{"compound": "RbSbIF3", "space_group": "P-1", "method": "ML-r²SCAN+rVV10", "lattice contribution to the thermal conductivity at 300 K (directional average, single isotope per element, r2SCAN + BTE) [W m⁻¹ K⁻¹]": 0.65}
{"compound": "MgZnSi2P4", "space_group": "P2221", "method": "ML-r²SCAN+rVV10", "lattice contribution to the thermal conductivity at 300 K (directional average, single isotope per element, r2SCAN + BTE) [W m⁻¹ K⁻¹]": 18.2}
{"compound": "Ba3CeHf2O9", "space_group": "C2/c", "system": "at a temperature of 300 K", "method": "ML-DFT-r2SCAN", "kL (no isotope scattering) [W m⁻¹ K⁻¹]": 1.95}
{"compound": "NaAl3Co6AuCl12", "space_group": "C2/c", "system": "at a temperature of 300 K", "method": "ML-DFT-r2SCAN", "kL (no isotope scattering) [W m⁻¹ K⁻¹]": 0.66}
{"compound": "Na2MnS3", "space_group": "C2/m", "system": "at a temperature of 300 K", "method": "ML-DFT-r2SCAN", "kL (no isotope scattering) [W m⁻¹ K⁻¹]": 3.19}
{"compound": "Zr2FePdSb2", "space_group": "R3m", "system": "at a temperature of 300 K", "method": "ML-DFT-r2SCAN", "kL (no isotope scattering) [W m⁻¹ K⁻¹]": 12.5}
{"compound": "SrY2S4", "space_group": "Pnma", "system": "at 300 K", "method": "ML-DFT-r2SCAN", "kL (no isotope scattering) [W m⁻¹ K⁻¹]": 2.56}
{"compound": "Cs4Rb6Ag5Sb3As2", "space_group": "Pm", "system": "at a temperature of 300 K", "method": "ML-r²SCAN+rVV10", "kL (no isotope scattering) [W m⁻¹ K⁻¹]": 0.39}
{"compound": "CuGa2AsSe2", "space_group": "I-4m2", "method": "ML-r²SCAN+rVV10", "lattice contribution to the thermal conductivity at 300 K (directional average, single isotope per element, r2SCAN + BTE) [W m⁻¹ K⁻¹]": 10.2}
{"compound": "BaGaPO5", "space_group": "P3221", "method": "ML-DFT-r2SCAN", "lattice contribution to the thermal conductivity at 300 K (directional average, single isotope per element, r2SCAN + BTE) [W m⁻¹ K⁻¹]": 1.93}
{"compound": "TlPrTe2", "space_group": "R-3m", "system": "temperature: 300", "method": "ML-r²SCAN+rVV10", "lattice contribution to the thermal conductivity at 300 K (directional average, single isotope per element, r2SCAN + BTE) [W m⁻¹ K⁻¹]": 1.20}
{"compound": "CoV(PO4)2", "space_group": "P21/m", "system": "at a temperature of 300 K", "method": "ML-r²SCAN+U", "kL (no isotope scattering) [W m⁻¹ K⁻¹]": 7.1}
{"compound": "Rb4Ge3UO8", "space_group": "R-3m", "system": "at a temperature of 300 K", "method": "ML-r²SCAN+rVV10", "kL (no isotope scattering) [W m⁻¹ K⁻¹]": 1.68}
{"compound": "CaEuAlO4", "space_group": "I4mm", "method": "ML-DFT-r2SCAN", "lattice contribution to the thermal conductivity at 300 K (directional average, single isotope per element, r2SCAN + BTE) [W m⁻¹ K⁻¹]": 6.7}
{"compound": "CaMn(SO4)2", "space_group": "R-3", "system": "at a temperature of 300 K", "method": "ML-r²SCAN+U", "kL (no isotope scattering) [W m⁻¹ K⁻¹]": 1.57}
{"compound": "YVO4 (yttrium orthovanadate)", "space_group": "I41/a", "method": "ML-DFT-r2SCAN", "lattice contribution to the thermal conductivity at 300 K (directional average, single isotope per element, r2SCAN + BTE) [W m⁻¹ K⁻¹]": 7.4}
{"compound": "Cs4K2UO6", "space_group": "R-3", "system": "at a temperature of 300 K", "method": "ML-DFT-r2SCAN", "kL (no isotope scattering) [W m⁻¹ K⁻¹]": 0.98}
{"compound": "SrAl2In6S11", "space_group": "P4/mbm", "method": "ML-DFT-r2SCAN", "lattice contribution to the thermal conductivity at 300 K (directional average, single isotope per element, r2SCAN + BTE) [W m⁻¹ K⁻¹]": 0.72}
{"compound": "MgRu(HoO3)2", "space_group": "R-3", "system": "temperature: 300", "method": "ML-DFT-r2SCAN", "lattice contribution to the thermal conductivity at 300 K (directional average, single isotope per element, r2SCAN + BTE) [W m⁻¹ K⁻¹]": 3.19}
{"compound": "K4Te3Pb4Se3", "space_group": "C2/c", "system": "temperature: 300", "method": "ML-r²SCAN+rVV10", "lattice contribution to the thermal conductivity at 300 K (directional average, single isotope per element, r2SCAN + BTE) [W m⁻¹ K⁻¹]": 0.62}
{"compound": "ZnGa2O4 (zinc gallate)", "space_group": "P42/mbc", "system": "temperature: 300", "method": "ML-DFT-r2SCAN", "lattice contribution to the thermal conductivity at 300 K (directional average, single isotope per element, r2SCAN + BTE) [W m⁻¹ K⁻¹]": 16.9}
{"compound": "Bi2MgZrO6", "space_group": "R3", "system": "at a temperature of 300 K", "method": "ML-DFT-r2SCAN", "kL (no isotope scattering) [W m⁻¹ K⁻¹]": 2.33}
{"compound": "BiAlO3", "space_group": "R-3", "system": "at a temperature of 300 K", "method": "ML-r²SCAN+rVV10", "kL (no isotope scattering) [W m⁻¹ K⁻¹]": 14.0}
{"compound": "CsHoCdSe3", "space_group": "Cmcm", "method": "ML-r²SCAN+rVV10", "lattice contribution to the thermal conductivity at 300 K (directional average, single isotope per element, r2SCAN + BTE) [W m⁻¹ K⁻¹]": 1.33}